Learned estimates of DFT results (not first-principles results).

[ML-r2SCAN] monoclinic TlLaP₂S₆ in P2₁/c, monoclinic, temperature: 300: isotopically pure average lattice thermal conductivity at 300 K (r2SCAN, BTE) = 0.61 W/(m K)
[ML-r2SCAN] tetragonal HoCu₂O₄Cl in P4/mmm, tetragonal, at a temperature of 300 K: lattice thermal conductivity without isotope scattering = 8.6 W/(m K)
[ML-r2SCAN] orthorhombic Sc₂OS₂ in Immm, orthorhombic: isotopically pure average lattice thermal conductivity at 300 K (r2SCAN, BTE) = 12.2 W/(m K)
[ML-r2SCAN] monoclinic Ga₃BN₄ in Cm, monoclinic: isotopically pure average lattice thermal conductivity at 300 K (r2SCAN, BTE) = 56 W/(m K)
[ML-r²SCAN+rVV10] tetragonal Al₄Sb₃As in I4̄2m, tetragonal: isotopically pure average lattice thermal conductivity at 300 K (r2SCAN, BTE) = 43 W/(m K)
[ML-r2SCAN] monoclinic Ag₆Au₂Se₃S in C2, monoclinic, at a temperature of 300 K: lattice thermal conductivity without isotope scattering = 0.42 W/(m K)
[ML-r²SCAN+rVV10] monoclinic Na₂InAlSn₄ in Cc, monoclinic, temperature: 300: isotopically pure average lattice thermal conductivity at 300 K (r2SCAN, BTE) = 0.86 W/(m K)
[ML-r2SCAN] MgHfMoO6 in P42nm, at 300 K: lattice thermal conductivity without isotope scattering = 4.1 W/(m K)
[ML-r2SCAN] Sr2Ag(GeO4)2 in C2/m, at 300 K: lattice thermal conductivity without isotope scattering = 3.3 W/(m K)
[ML-r²SCAN+rVV10] orthorhombic ZnYGaS₄ in Pnnm, orthorhombic, at a temperature of 300 K: lattice thermal conductivity without isotope scattering = 4.5 W/(m K)
[ML-r2SCAN] monoclinic LiScAlBiTe₃Se₂ in C2, monoclinic: isotopically pure average lattice thermal conductivity at 300 K (r2SCAN, BTE) = 1.62 W/(m K)
[ML-r²SCAN+U] trigonal SrCaFeF₆ in P3̄1c, trigonal, at a temperature of 300 K: lattice thermal conductivity without isotope scattering = 2.28 W/(m K)
[ML-r2SCAN] Sr3Al2N4 in Pnna, at 300 K: lattice thermal conductivity without isotope scattering = 3.8 W/(m K)
[ML-r2SCAN] BaSrTi4Cu3O14 in Pnma, at 300 K: lattice thermal conductivity without isotope scattering = 3.8 W/(m K)
[ML-r2SCAN] Ba3Ra3Cu4O10 in P-1, at 300 K: lattice thermal conductivity without isotope scattering = 2.19 W/(m K)
[ML-r²SCAN+rVV10] trigonal Ca₄Ga₁₃Sb₃S₁₉ in P312, trigonal, temperature: 300: isotopically pure average lattice thermal conductivity at 300 K (r2SCAN, BTE) = 2.95 W/(m K)
[ML-r2SCAN] hexagonal LaFeWO₆ in P6₃22, hexagonal, temperature: 300: isotopically pure average lattice thermal conductivity at 300 K (r2SCAN, BTE) = 3.7 W/(m K)
[ML-r²SCAN+rVV10] monoclinic Cs₂TeS₃ in P2₁/c, monoclinic, temperature: 300: isotopically pure average lattice thermal conductivity at 300 K (r2SCAN, BTE) = 0.36 W/(m K)
[ML-r2SCAN] orthorhombic CaB₁₂C₂ in Imma, orthorhombic, temperature: 300: isotopically pure average lattice thermal conductivity at 300 K (r2SCAN, BTE) = 58 W/(m K)
[ML-r2SCAN] orthorhombic Sr₂PtO₄ in Pbam, orthorhombic: isotopically pure average lattice thermal conductivity at 300 K (r2SCAN, BTE) = 11.5 W/(m K)
[ML-r²SCAN+U] rhombohedral NiIrO₃ in R3̄, rhombohedral, at a temperature of 300 K: lattice thermal conductivity without isotope scattering = 14.7 W/(m K)
[ML-r2SCAN] orthorhombic BaP₁₀ in Cmc2₁, orthorhombic, at a temperature of 300 K: lattice thermal conductivity without isotope scattering = 2.28 W/(m K)
[ML-r2SCAN] YScInGaSe2S2 in P-1, temperature: 300: isotopically pure average lattice thermal conductivity at 300 K (r2SCAN, BTE) = 0.82 W/(m K)
[ML-r2SCAN] tetragonal AgTcO₄ in I4₁/a, tetragonal: isotopically pure average lattice thermal conductivity at 300 K (r2SCAN, BTE) = 0.92 W/(m K)
[ML-r2SCAN] tetragonal La₃PmO₆ in P4̄2m, tetragonal: isotopically pure average lattice thermal conductivity at 300 K (r2SCAN, BTE) = 5.8 W/(m K)
[ML-r²SCAN+rVV10] orthorhombic BaCd₂Sb₂ in Pnma, orthorhombic, temperature: 300: isotopically pure average lattice thermal conductivity at 300 K (r2SCAN, BTE) = 0.69 W/(m K)
[ML-r²SCAN+rVV10] Ba2HfTe2S2 in I4/mmm, at 300 K: lattice thermal conductivity without isotope scattering = 2.87 W/(m K)
[ML-r2SCAN] orthorhombic Nd₃AlS₆ in Cmc2₁, orthorhombic, at a temperature of 300 K: lattice thermal conductivity without isotope scattering = 3.22 W/(m K)
[ML-r²SCAN+rVV10] CsHfS3 in C2/c: isotopically pure average lattice thermal conductivity at 300 K (r2SCAN, BTE) = 1.18 W/(m K)
[ML-r2SCAN] trigonal CdInPS in P3m1, trigonal, temperature: 300: isotopically pure average lattice thermal conductivity at 300 K (r2SCAN, BTE) = 21.5 W/(m K)
[ML-r²SCAN+U] triclinic Rb₆Np₃Si₃O₁₇ in P1, triclinic, at a temperature of 300 K: lattice thermal conductivity without isotope scattering = 0.98 W/(m K)
[ML-r2SCAN] cubic GaSeI in P2₁3, cubic, temperature: 300: isotopically pure average lattice thermal conductivity at 300 K (r2SCAN, BTE) = 0.37 W/(m K)